Surrogate-model predictions

{"formula": "RuGe(100) [P2_13]/BaAgSb(10-10) [P6_3/mmc] interface", "xc": "ML-predicted r2SCAN+rVV10", "work of separation [J/m²]": 1.36}
{"formula": "Nb3Te(110) [Pm-3n]/NbP(103) [I4_1md] interface", "xc": "ML-predicted r2SCAN+rVV10", "work of separation [J/m²]": 4.08}